Estimates, from a fitted model

Columns: ML-estimated direct gap [eV]; ML-estimated formation enthalpy [eV per atom]
Ag1 Ga1 O5 Zn3 is 2.9 -1.63
TaAg3Se4 is 2.6 -0.45
Cu1 Pt1 S2 is 0.9 -0.35
Al3 As3 Ga1 Sb1 is 1.7 -0.46
Hf0.3Si0.7Zr3S8 is 2.2 -1.61
Sb1 Te3 Tl3 is 0.54 -0.24
Bi2 H18 Mn1 O18 P2 is 3.9 -1.36
In1 O2 is 3.5 -1.53
Pnma SrHoRbSe3 is 3.3 -2.08
Zn0.99Ga0.01Te0.99P0.01 is 2.1 -0.59
Ag3 Nb1 S4 is 2.9 -0.52
GaP0.94Bi0.06 is 2.0 -0.47
Ag3 Al5 S9 Te1 Tl2 is 2.9 -0.92
Bi1 O6 Sr2 Ta1 is 3.5 -2.75
O1 Se1 Si2 is 2.4 -1.06
Hf0.15N0.85O1.5Ta0.5 is 3.5 -2.03
Ba1 In3 La1 S9 Zn2 is 2.9 -1.30
N5 Sb3 is 2.3 0.45
P3 Ru1 Si3 (P2_1) is 1.9 -0.49
P2/m GePtS4 is 1.9 -0.41
Ir2Se3 (iridium(III) selenide) (Pbcn) is 0.9 -0.37
Ag2 Eu3 Se8 Si2 is 2.1 -1.23
Ge0.64Sn0.36S is 1.4 -0.44
Mo1 Se4 Te1 is 1.2 -0.29